Estimated by a model fitted to DFT

- InGaZnO₄ (IGZO) in #10, Ti at the In position adjacent to Al at the Ga position, alloy in an ordered configuration: ML-estimated hybrid DFT (HSE06) binding energy for E_F = E_v + E_g/2 (energy cost of separating the pair) 0.01 eV
- rutile SnO2 in P42/mnm, Cu on Sn's site next to Na on Sn's site: ML-predicted hybrid DFT (HSE06) binding energy for (Cu(Sn)–Na(Sn))⁺ formed from Cu(Sn)⁺ + Na(Sn)⁰ (energy cost of separating the pair) 1.67 eV
- CdTe (cadmium telluride), interstitial Cl adjacent to I at the Te position: surrogate hybrid DFT (HSE06) binding energy for E_F = E_v + E_g/2 (energy cost of separating the pair) 0.54 eV
- β-Ga2O3 in C2/m, Si on Ga's site next to interstitial F: ML-predicted hybrid DFT (HSE06) binding energy for (Si(Ga)–Fᵢ)⁰ formed from Si(Ga)⁺ + Fᵢ⁻ (energy cost of separating the pair) 0.41 eV
- 3C-silicon carbide in #216, Zn at the Si position adjacent to Mo at the Si position: ML-hybrid DFT (HSE06) binding energy for neutral pair from neutral constituents (energy cost of separating the pair) 2.76 eV
- sapphire (alumina), Sn at the Al position adjacent to La at the Al position: ML-predicted hybrid DFT (HSE06) binding energy for (La(Al)–Sn(Al))⁻ formed from La(Al)⁰ + Sn(Al)⁻ (energy cost of separating the pair) 0.36 eV
- c-indium oxide, Li at the In position adjacent to Ge at the In position: surrogate hybrid DFT (HSE06) binding energy for n-type limit, E_F = E_c (energy cost of separating the pair) 0.93 eV
- ordered Hf₀.₅Zr₀.₅O₂ in #7, Si at the O position adjacent to Ga at the Hf position, alloy in an ordered configuration: ML-predicted hybrid DFT (HSE06) binding energy for (Ga(Hf)–Si(O))⁺ formed from Ga(Hf)⁻ + Si(O)²⁺ (energy cost of separating the pair) 2.31 eV
- MgO (magnesium oxide), P at the Mg position adjacent to F at the O position: surrogate hybrid DFT (HSE06) binding energy for (F(O)–P(Mg))⁰ formed from F(O)⁺ + P(Mg)⁻ (energy cost of separating the pair) 1.26 eV
- HfO2 in Pca21, Be on Hf's site next to Y on Hf's site: estimated hybrid DFT (HSE06) binding energy for (Be(Hf)–Y(Hf))⁺ formed from Be(Hf)⁺ + Y(Hf)⁰ (energy cost of separating the pair) 1.3 eV
- α-quartz SiO2 in P3221, Lu on Si's site next to N on O's site: ML-predicted hybrid DFT (HSE06) binding energy for (Lu(Si)–N(O))⁰ formed from Lu(Si)⁰ + N(O)⁰ (energy cost of separating the pair) 1.59 eV
- diamond (carbon), substitutional Sn adjacent to substitutional Bi: surrogate hybrid DFT (HSE06) binding energy for (Bi(C)–Sn(C))⁻ formed from Bi(C)⁻ + Sn(C)⁰ (energy cost of separating the pair) -0.76 eV